Machine-learning estimates, not calculations

Fd-3m ZrW2(110) on R3c BiAlO3(11-20) by ML-predicted r2SCAN+rVV10 (remark: this method failed a lab check: work of separation) => ideal work of separation 4.4 J/m²
P63/mmc BN(0001) on F-43m YNiBi(110) by ML-predicted r2SCAN+rVV10 => ideal work of separation 0.4 J/m²
P6/mmm YB2(10-10)/P4mm PbTiO3(100) by ML-predicted r2SCAN+rVV10 (remark: this method failed a lab check: work of separation) => ideal work of separation 3.1 J/m²
Fm-3m Cu(100)/Immm CsS(010) by ML-predicted r2SCAN+rVV10 (remark: this method failed a lab check: work of separation) => ideal work of separation 1 J/m²
Pnma YScO3(100)/F-43m GaAs(110) by ML-predicted r2SCAN+rVV10 => ideal work of separation 1.3 J/m²
P6/mmm YSi2(10-10)/Fm-3m Al(111) by ML-predicted r2SCAN+rVV10 => ideal work of separation 1.6 J/m²
Im-3m Li(100)/P63/mmc Re(10-10) by ML-predicted r2SCAN+rVV10 => ideal work of separation 2.7 J/m²
Cmcm LaRh(001) on P-43m Cu3NbSe4(110) by ML-predicted r2SCAN+rVV10 (remark: this method failed a lab check: work of separation) => ideal work of separation 1.9 J/m²